crystal & symmetry & case & method & remark & result \\
\hline
PdBi2 contact to MoTe2 monolayer & - & - & ML-r2SCAN+rVV10 with HSE06 band edges & this method failed a lab check & n-SBH 0.37 eV \\
amorphous Te-Sn-Ge (11 at.% Sn and 9 at.% Ge, balance Te) & - & - & ML-r2SCAN with HSE06's shift & a learned potential made the glass; this method failed a lab check & predicted band gap energy by the Tauc method 0.36 eV \\
amorphous SiN0.587 (ρ = 2.514 g/cm³) & - & - & ML-r2SCAN+rVV10 & a learned potential made the glass & E_form -0.54 eV/atom \\
HfTi2Al4Si6 & R-3m & neutral Si monovacancy, Si-rich & ML-r2SCAN & - & defect formation enthalpy ΔHf 0.94 eV \\
Fe3Mg & I4_1/amd & - & ML-r2SCAN, quasi-harmonic to first order & - & mean linear thermal expansion coefficient at room temperature from r2SCAN 13.6 ppm/K \\
crystalline RuTi on amorphous HfSiO4 with 2 O/nm² between them & - & - & ML-r2SCAN & a learned potential made the glass; this method failed a lab check & effective work function 4.29 eV \\
amorphous SiBON (31.2 at.% Si, 6.9 at.% B, 40.2 at.% O and 21.7 at.% N) & - & - & ML-r2SCAN+rVV10 & a learned potential made the glass & material density 2.43 g/cm^3 \\
amorphous Te-K-In (21 at.% K and 14 at.% In, balance Te) & - & - & ML-r2SCAN+rVV10 & a learned potential made the glass & material density 5.19 g/cm^3 \\
hexagonal close-packed Lu(10-10)/rhombohedral Al6Ge5(10-11) & - & - & ML-r2SCAN+rVV10 with HSE06 band edges & this method failed a lab check & n-SBH 0.42 eV \\
ordered BaSe0.75S0.25 & I4/mmm & - & ML-r2SCAN+rVV10 & - & modulus of rigidity (G) 25.0 GPa \\
KYGeS3 & P2_1/m & at 300 K & ML-r2SCAN+rVV10 & - & isotopically pure lattice thermal conductivity 2.27 W m⁻¹ K⁻¹ \\
Mg3GaAg2Bi2Pt3Au & P-3m1 & - & ML-r2SCAN & - & predicted E_gap 0.00 eV \\
amorphous Zr0.6La0.4O1.8 on 4H-SiC & - & - & ML-r2SCAN with hybrid band edges & a learned potential made the glass; this method failed a lab check & electron tunneling barrier 0.34 eV \\
MgCdSe2 & P3m1 & Al on Mg's site & ML-HSE06 & further charges may be stable & (0/+1) level relative to the valence band maximum 2.32 eV \\
Ca3SiO4Br2 & R3m & - & ML-r2SCAN & - & static k value 9.5 \\
BaLaFe9SnIr4 & Cm & - & ML-r2SCAN & - & modulus of rigidity (G) 40.7 GPa \\
BaIrIn2 (021) surface & Cmcm & - & ML-r2SCAN & - & E_vac − EF 2.87 eV \\
amorphous La56Ta44 oxide & - & - & ML-r2SCAN+rVV10 & a learned potential made the glass & material density 7.15 g/cm^3 \\
Rb5EuMo4O16 & P2/m & neutral O vacancy, O-rich & ML-r2SCAN & - & defect formation enthalpy ΔHf 1.54 eV \\
Li10Mg4Ge2Ru2S9O8 & C2/c & - & ML-r2SCAN & - & modulus of rigidity (G) 42.9 GPa \\
AuIn2(111) contact to ZrS3 monolayer & - & - & ML-r2SCAN+rVV10 & - & unrelaxed work of separation W_sep 0.45 J m⁻² \\
CsClO4 (210) surface & Pnma & - & ML-r2SCAN+rVV10 & - & ionization potential 7.73 eV \\
Mg2CdSb2O8 & C2/c & - & ML-r2SCAN+U and HSE06 & - & static k value 10.1 \\
Lu2CCl2 homobilayer & - & - & ML-r2SCAN+rVV10 & this method failed a lab check & separation work 0.236 J m⁻² \\